Machine-learning estimates, not calculations

Task: estimate the ML-estimated r2SCAN result for Fe migration by the interstitial mechanism in YF3 [Pnma] (orthorhombic, charge +2).
Answer: migration enthalpy 1.48 eV

Task: estimate the ML-predicted HSE06 result for K at an interstitial site paired with N at a site normally held by O at nearest-neighbour distance in wurtzite ZnO.
Answer: binding energy (positive if they attract) (N_O(+3) + K_i(+1) → N_O–K_i(+4)) -1.07 eV

Q: What does ML-estimated HSE give for vanadium in an interstitial position adjacent to Te at the Se position in 2H-WSe2 (remark: shallow levels aren't counted)?
A: The (0/+) charge transition level below the CBM is 0.15 eV.

Q: What does surrogate HSE06 give for substitutional Sc on the Ga site directly beside the N_i defect in wurtzite GaN?
A: The fixed-charge binding energy for Sc_Ga(0) + N_i(+2) → Sc_Ga–N_i(+2) is 0.28 eV.

Task: estimate the ML-HSE06 result for a complex of Cl in place of one C atom and Pt on the C site in 3C-SiC (remark: shallow levels aren't counted).
Answer: transition level above valence band (+3/+2) 0.76 eV

Task: estimate the estimated HSE06 result for titanium at a silicon site beside a La_Si substitution in β-Si3N4 [P63/m].
Answer: binding energy when E_F lies at the valence band's top 0.54 eV

Q: What does estimated r2SCAN give for C_int^+2 in SnO2 [P42/mnm] (rutile)?
A: The activation energy for migration is 1.26 eV.

Q: What does ML-predicted HSE06 give for N on O's site next to interstitial F in β-Ga2O3 (remark: shallow levels aren't counted)?
A: The thermodynamic -1/-2 level above the valence band is 2.93 eV.